Estimated by a model fitted to DFT

a film of TiB(101) on Au(111) was studied in ML-predicted r²SCAN+rVV10, where its work of separation equals 4.09 J/m².
a film of NbB(001) on TmAu(111) was studied in ML-predicted r²SCAN+rVV10, where its work of separation equals 3.1 J/m².
Within ML-predicted r²SCAN+rVV10, a film of Pt(110) on V3B4(001) is found to have a work of separation of 5.28 J/m².
Pnnm CuSe2(101) on Im-3m Ta(110) was studied in ML-predicted r²SCAN+rVV10, where its work of separation equals 4.3 J/m².